CsCr2Fe7O15 [P4/ncc] by ML-HSE → electronic part of the relative permittivity (εel) 5.24
K8Co3HgBr16 [C2/m] by ML-r²SCAN → optical dielectric constant calculated with r2SCAN 3.04
GeAs4Se7 [P-3m1] by ML-r²SCAN → optical dielectric constant calculated with r2SCAN 28.2
RbLi2FeV2O8 [P-1] by ML-HSE → electronic part of the relative permittivity (εel) 3.47
BaZrFePdF12 [P212121] by ML-HSE → electronic part of the relative permittivity (εel) 2.52
PbFe6Hf(BiO3)8 [R-3] by ML-r²SCAN → optical dielectric constant calculated with r2SCAN 6.63
SnW7Si16O48 [C2] by ML-r2SCAN+U and HSE06 → electronic part of the relative permittivity (εel) 3.24
W2O3(PO4)2 [I41] by ML-HSE → electronic part of the relative permittivity (εel) 3.55
Na6O(AsO4)Cl [F-43m] by ML-HSE → electronic part of the relative permittivity (εel) 2.34
MgPS3F [R-3] by ML-r²SCAN → optical dielectric constant calculated with r2SCAN 3.87
V5SiO12 [P2/m] by ML-r2SCAN+U and HSE06 → electronic part of the relative permittivity (εel) 6.56
K2Al(H2P2O7)2·2H2O [P-1] by ML-r2SCAN+U and HSE06 → electronic part of the relative permittivity (εel) 2.23